Values estimated by a neural network for known or invented materials

Formula & Space group & Case & Functional & Percent 4-phonon contribution to τ⁻¹ of heat-carrying phonons \\
\hline
Y2TiO5 & Pnma & at 300 K & ML-r2SCAN meta-GGA & 3.11 \\
BaCaTi2N4 & P4mm & at 300 K & ML-r2SCAN meta-GGA & 9.4 \\